# Surrogate-model predictions for known or invented materials (not simulated directly)

ML-r²SCAN+U predicts that Fe8Zn3TeO18 in Pc has a magnetisation of 0.004 T.

ML-r²SCAN+rVV10 predicts that GdLi3P2 in Ia-3 has a Young's modulus of 98 GPa.